These calculated values have been blurred a little, so none is exact.

For an Al–S defect pair (AlHf–SO) in monoclinic HfO2 (remark: Al_Hf–S_O(+7) has rearranged away from the named sites; the host may rearrange around Al_Hf–S_O(+7); Al_Hf–S_O(+7) may not be converged; a level of Al_Hf–S_O may be missing), approximate hybrid DFT (HSE06) gives the metastable (7+/6+) charge transition level above the VBM as 0.8 eV.
For a P–vacancy defect pair (PSi–VO) in HfSiO4 (I4_1/amd), approximate hybrid DFT (HSE06) gives the metastable (+/0) charge transition level below the CBM as 1.36 eV.
Q: What is the approximate r2SCAN (Ansatz, on a learned potential's structure, coarse mesh) mean segregation energy ΔE_seg per point defect for the O-doped Ru (21-30) GB (interstitial site 1)? A: about -2.13 eV.
In this work, the segregation energy relative to bulk germanium for interstitial lithium at the interface of germanium grown on (111)-oriented silicon (1.95×10¹⁴ per cm²) at the approximate DFT (r2SCAN) level is -0.17 eV.
The table lists the approximate r2SCAN+rVV10 with HSE06 band edges valence band offset (MoSi2N4 relative to CdCl2) for a CdCl2/MoSi2N4 heterobilayer (remark: this method failed a lab check: barrier for holes) as about 3.03 eV.
The approximate r2SCAN (Ansatz, unrelaxed, k points: 2) data give the segregation energy relative to the bulk for arsenic incorporated in the film on the silicon site surrounded by 6 titanium and 2 silicon atoms (site 8) in sample 1 of silicon contacted with amorphous Ti0.62Si0.38 as about -0.5 eV.
For the binding energy E_b (neutral defects, energy released on pairing) for a La–vacancy defect pair (LaHf–VO) in zircon-type HfSiO4, the approximate hybrid DFT (HSE06) value is 3.98 eV.
In approximate DFT (r2SCAN), the lowest obtained energy ΔE_min at 4.41 Å defect spacing and charge +2, measured from the closest-pair configuration associated with a Si–vacancy defect pair (SiGe–VO) in rutile GeO2 (P4_2/mnm) is about 0.26 eV.
Result for vacancy-mediated vanadium diffusion on the Ag sublattice in Ag, approximate DFT (r2SCAN) level, migration barrier for 3D percolation: about 0.68 eV.
Density functional theory with approximate DFT (r2SCAN) puts the solute energy difference (germanium interior minus silicon interior) for Al incorporated on Ge or Si sites at the boundary between the Ge layer and the underlying Si(001) (1.69×10¹⁴ per cm²) at -0.8 eV.
Our approximate r2SCAN+rVV10 with HSE06 band edges estimate of the Schottky barrier height for holes for a film of bcc Nb(100) on HfO2(010) (Pbca) (remark: this method failed a lab check: a barrier's change between two metals on one substrate) is about 5.03 eV.
The approximate r2SCAN (VASP, relaxed, k points: 4) data give the electron barrier height shift for S_Si at the a-Ti0.33(Si,Ge)0.67/Si0.5Ge0.5 contact (sample 4, plane 4, site 1, neighbours: 1 Ge, 3 Si) as about -0.2 eV.
For Ag diffusing interstitially in HfO2 (Pca2_1, polar orthorhombic, neutral charge state, unpaired electrons: 1), the E_mig along [0 0 1] at the approximate DFT (r2SCAN) level of theory is about 1.5 eV.
Q: What is the approximate hybrid DFT (HSE06) (2+/+) charge transition level above the VBM for an Al–Zr defect pair (AlHf–ZrHf) in HfO2 (Pca2_1) (remark: the host may rearrange around Al_Hf–Zr_Hf(+2))? A: about 0.0 eV.
Modelling C incorporated on Ge or Si sites at the boundary between the Ge layer and the underlying Si(001) (1.69×10¹⁴ per cm²) with approximate hybrid DFT (HSE06), one finds that the change in band offsets (germanium relative to silicon) is about -0.01 eV.
